Machine-learning estimates, not calculations

Crystal  Space group  System  Theory  Remark  Result
wurtzite AlN  -  Mn_Al-Sc_Al complex  surrogate HSE06  shallow levels aren't counted  +2/+1 level, VBM-referenced 0.65 eV
rutile TiO2  -  Al on Ti's site next to Be on Ti's site  ML-estimated HSE06  shallow levels aren't counted  -1/-3 level, VBM-referenced 0.87 eV
wurtzite ZnO  -  1NN complex of interstitial Ni with one Ag atom in place of a host Zn atom  ML-HSE06  shallow levels aren't counted  +2/+1 level relative to the VBM 0.18 eV
2H-WS2  P63/mmc  Ge on W's site next to Zr on W's site  ML-HSE06  shallow levels aren't counted  transition level above valence band (-2/-3) 1.27 eV
fluorite CaF2  -  Ag on Ca's site next to N on F's site  estimated HSE06  shallow levels aren't counted  -2/-3 thermodynamic level (from VBM) 5.87 eV
zinc-blende SiGe  -  tin on the germanium site beside substitutional nitrogen on the silicon sublattice, an ordered alloy  ML-predicted HSE06  shallow levels aren't counted  transition level above valence band (0/-1) 0.73 eV
hafnon, HfSiO4  -  Si on Hf's site next to interstitial Mn  ML-predicted HSE06  shallow levels aren't counted  transition level above valence band (-1/-2) 5.94 eV
monoclinic ZrO2  P21/c  K_Zr-Si_Zr pair  estimated HSE06  shallow levels aren't counted  +1/-1 level relative to the VBM 1.08 eV
Hf0.5Zr0.5O2 in hafnia's polar orthorhombic form, with Hf and Zr in alternate (001) planes  -  As on Zr's site next to F on O's site  ML-estimated HSE06  shallow levels aren't counted  position of the -2/-4 level above the VBM 5.18 eV
4H-SiC  -  B on C's site next to interstitial Cr  estimated HSE06  shallow levels aren't counted  +1/0 level, VBM-referenced 1.86 eV
hexagonal GaN  -  nearest-neighbor pair of interstitial Ni and a Ga atom at an interstitial site  ML-predicted HSE06  shallow levels aren't counted  transition level above valence band (0/-1) 3.14 eV
cubic diamond (C)  -  Au-on-C substitution and substitutional S on the C site side by side  ML-predicted HSE06  shallow levels aren't counted  ε(0/-1) referenced to the valence band edge 2.93 eV
beta-Ga2O3  C2/m  In_Ga substitution beside an As_O substitution  ML-predicted HSE06  shallow levels aren't counted  ε(0/-1) referenced to the valence band edge 2.63 eV
silicon  -  Cr interstitial beside Bi substituting for Si  ML-predicted HSE06  shallow levels aren't counted  transition level above valence band (+2/+1) 0.53 eV
2H-MoS2  P63/mmc  substitutional Na on the Mo sublattice beside substitutional Mn on the Mo sublattice  ML-HSE06  shallow levels aren't counted  ε(0/-1) referenced to the valence band edge 0.29 eV
monoclinic HfO2  P21/c  interstitial H next to interstitial vanadium (V, which isn't a vacancy)  surrogate HSE06 hybrid DFT  shallow levels aren't counted  (2+/3+) CTL above the VBM 2.89 eV